* (100)-oriented PtAuGa surface (space group P2₁3): ML-r2SCAN+rVV10 surface energy γ 1.31 J/m²
* (0001)-oriented ScAlCO surface (space group P3̄m1): ML-r2SCAN surface energy γ 1.96 J/m²
* (001)-oriented Zr₈N₅ surface (space group C2/m): ML-r2SCAN surface energy γ 2.17 J/m²
* (110)-oriented Mn₃Sc₅ surface (space group Cmmm): ML-r2SCAN surface energy γ 1.32 J/m²
* Ti4RhIr3 (space group I4/mmm), (100) surface: ML-PBEsol surface energy γ 2.17 J/m²
* (001)-oriented W₄In₂C surface (space group I4₁/amd): ML-r2SCAN surface energy γ 0.72 J/m²
* WRh (space group Pm-3m), (111) surface: ML-r2SCAN surface energy γ 2.85 J/m²
* (110)-oriented Ba₃B₂ surface (space group C2/m): ML-r2SCAN surface energy γ 0.30 J/m²
* (100)-oriented SrCo₄Ir surface (space group F4̄3m): ML-r2SCAN surface energy γ 1.14 J/m²
* (110)-oriented ordered CaTe₀.₅S₀.₅ surface (space group Fdd2): ML-r2SCAN+rVV10 surface energy γ 0.60 J/m²
* (121)-oriented LiScHfSe₄ surface (space group Imma): ML-r2SCAN surface energy γ 0.51 J/m²
* (101̄0)-oriented NaBa₂BiSe surface (space group P6₃/mmc): ML-r2SCAN surface energy γ 0.46 J/m²
* (011̄2)-oriented Co₃Ga₄ surface (space group R3̄m): ML-r2SCAN surface energy γ 1.53 J/m²
* (0001)-oriented HgIn₄P₄Se surface (space group R3m): ML-r2SCAN surface energy γ 0.54 J/m²
* (101̄0)-oriented Bi₃SCl₇ surface (space group P3m1): ML-r2SCAN+rVV10 surface energy γ 0.22 J/m²
* (101̄0)-oriented Y₆FePt₂ surface (space group P6̄2m): ML-r2SCAN surface energy γ 0.99 J/m²
* (011)-oriented La₆Y₃Hf₉IrN₁₆ surface (space group P2/m): ML-r2SCAN surface energy γ 1.46 J/m²
* (110)-oriented Ti₆CO₂N₃ surface (space group Pnnm): ML-r2SCAN surface energy γ 2.07 J/m²
* (100)-oriented Ni₂₀GaB₁₄ surface (space group Fm3̄m): ML-r2SCAN surface energy γ 2.12 J/m²
* (001)-oriented Mn₅Si₂ surface (space group P4₁2₁2): ML-r2SCAN surface energy γ 1.76 J/m²
* (101̄0)-oriented EuAgSn surface (space group P6₃mc): ML-r2SCAN surface energy γ 1.08 J/m²
* (110)-oriented La₃Al₇Sn₄ surface (space group C2/m): ML-r2SCAN surface energy γ 0.74 J/m²
* NbSbO5 (space group P21/c), (10-2) surface: ML-r2SCAN surface energy γ 1.09 J/m²
* (112̄0)-oriented ScInCoS₄ surface (space group R3c): ML-r2SCAN surface energy γ 0.66 J/m²